# Surrogate-model predictions (not simulated directly)

ML-HSE06, on the structure from r²SCAN+U run on LiMo2O4 (#74) finished: optical dielectric constant = 5.41
ML-r²SCAN and r²SCAN+rVV10 run on RaCaMgSb2 (Cmc21) finished: optical dielectric constant = 9.1
ML-DFT-HSE06 run on Sc2(SO4)3 (R-3) finished: optical dielectric constant = 2.52
ML-DFT-r2SCAN run on TaNb2P3O15 (#40) finished: optical dielectric constant calculated with r2SCAN = 3.47
ML-r²SCAN+U and HSE06 run on Ni3Bi4O6F6 (#146) finished: optical dielectric constant = 4.17
ML-DFT-r2SCAN run on Mg2InS3 (#9) finished: optical dielectric constant = 4.75
ML-DFT-HSE06 run on Ca2AcTaO6 (P21/c) finished: optical dielectric constant = 3.85
ML-DFT-r2SCAN run on CsNaPrTaO5 (#129) finished: optical dielectric constant = 3.40
ML-r²SCANh run on Si3Mo4W2O15 (#88) finished: optical dielectric constant = 5.18
ML-DFT-HSE06 run on Ca4CeThO8 (#148) finished: optical dielectric constant = 3.49
ML-DFT-r2SCAN run on HfCrFeAl (F-43m) finished: optical dielectric constant calculated with r2SCAN = 22.4
ML-r²SCAN and HSE06 run on Ca2TaO3(PO4) (#8) finished: optical dielectric constant = 2.86
ML-HSE06, on the structure from r²SCAN+rVV10 run on Y2ZrO5 (#62) finished: ε_∞ (HSE06) = 4.25
ML-DFT-HSE06 run on ScO2H (R-3m) finished: optical dielectric constant = 3.41
ML-DFT-HSE06 run on Al3Te5 (P-1) finished: optical dielectric constant = 6.84
ML-DFT-HSE06 run on CsAl(NLi2)4 (#1) finished: optical dielectric constant = 4.24
ML-DFT-r2SCAN run on K2Cu2MgZnTe4 (#2) finished: optical dielectric constant calculated with r2SCAN = 6.22
ML-DFT-r2SCAN run on RbPuF6 (#148) finished: optical dielectric constant calculated with r2SCAN = 2.31
ML-r²SCAN+U and HSE06 run on SrCuFeO3 (#64) finished: optical dielectric constant = 4.62
ML-DFT-r2SCAN run on SrH2 (strontium dihydride) (#129) finished: optical dielectric constant calculated with r2SCAN = 3.68
ML-DFT-r2SCAN run on Rb4Bi2O5 (#52) finished: optical dielectric constant = 3.24
ML-DFT-HSE06 run on CoSeO3·H2O (P21/c) finished: optical dielectric constant = 3.11
ML-DFT-r2SCAN run on ZnSnTeO6 (#150) finished: optical dielectric constant = 4.09
ML-DFT-HSE06 run on CuScAlO4 (#4) finished: optical dielectric constant = 4.01